According to ML-DFT-r2SCAN, Zr5Ba (space group Pmmm) has a spectral reflectance R(λ) at 633 nm of 59.1 %.
According to ML-DFT-r2SCAN, Ru4Ti3Si (space group R-3m) has an elastic constant C13 of 153 GPa.
According to ML-r2SCAN+U, FeNiSO6 (space group P312) has a vib. free energy (1000 K) of -152 meV atom⁻¹.
According to ML-DFT-r2SCAN, Ga6Cd6Y3SbO18 (space group C2/m) has an elastic constant C66 of 43.3 GPa.
At the ML-r2SCAN+U level, Zn3Mn3Ca4F26 (space group P-4) (T/K = 300) shows a lattice thermal conductivity at a grain size of 100 nm of 1.11 W/(m·K).
At the ML-DFT-r2SCAN level, V3Ti3Sn4 (space group P3m1) shows a magnitude of the spin polarization at the Fermi level of 0.8 %.
According to ML-r2SCAN+rVV10, La4In2S9 (space group C2/c) has a shear sound velocity of 2.25 km/s.
At the ML-DFT-r2SCAN level, Ca2CrRhN (space group P21) shows a hyperbolic spectral bandwidth Δ(ħω) of 0.012 eV.